Estimates, from a fitted model

ML-estimated band gap [eV]:
MgAsSO = 2.81
Cs2Pb2I3Cl3 = 2.17
Mg3GeI2 = 1.88
CoY2NiO5 = 2.41
Sm2MnTe4.8Ti0.2Br2O13 = 2.59
FeSc2Se4 = 1.25
Ca8Sc2S9Se2 = 2.82
Li3RhO4·8H2O = 3.62
SrMnSeF = 2.11
OsSi4 = 0.58
Ag0.94Cu0.06In5Te8 = 0.65
Rb6ZnPt2Cl16 = 2.07
Ti0.75Sn0.25O2 = 3.19
Ga2NAs = 1.35
AgEuO2 = 2.85
Na0.1Li0.9F = 12.16